Properties predicted by machine learning for real and hypothetical materials

PaYTe₄ (R-3m, No. 166); ML-r²SCAN; electron effective mass: 5.0 electron masses
TiCa₂BaO₅ (Aea2, No. 41); ML-r²SCAN; electron effective mass: 1.78 electron masses
GaRuFeTa (F-43m, No. 216); ML-r²SCAN; electron effective mass: 0.64 electron masses
Nb3Si3Po3CO24 (Cmc21); ML-r²SCAN; electron effective mass: 4.2 electron masses
Y₃ONS₂ (C2/m, No. 12); ML-r²SCAN; electron effective mass: 1.07 electron masses
PtLiF₆ (C2, No. 5); ML-r²SCAN+rVV10; electron effective mass: 17.5 electron masses
WO₃N₂H₄ (P2, No. 3); ML-r²SCAN+U+rVV10; electron effective mass: 2.26 electron masses
Zr₆H₅PbC₂SCl₁₇ (P2₁, No. 4); ML-r²SCAN; electron effective mass: 20.3 electron masses
Li₂Sr₃Na₂Ra₃O₈ (C2/m, No. 12); ML-r²SCAN; electron effective mass: 0.52 electron masses
Sr2CrHfO6 (I4/m); ML-r²SCAN+U; electron effective mass: 0.97 electron masses
AgGeP2O7 (C2); ML-r²SCAN; electron effective mass: 5.0 electron masses
C₁₈H₉BO₃ (C2/c, No. 15); ML-r²SCAN+rVV10; electron effective mass: 5.0 electron masses
Cu₃ZnAl₁₅Sc₂Se₂₈ (P4mm, No. 99); ML-r²SCAN+rVV10; electron effective mass: 0.99 electron masses
Ge₁₁Se₂₀F₄ (P-4, No. 81); ML-r²SCAN+rVV10; electron effective mass: 0.51 electron masses
NaCuU2V2O12 (P21); ML-r²SCAN; electron effective mass: 15.5 electron masses
ScLiRbPO₅ (P-1, No. 2); ML-r²SCAN; electron effective mass: 3.4 electron masses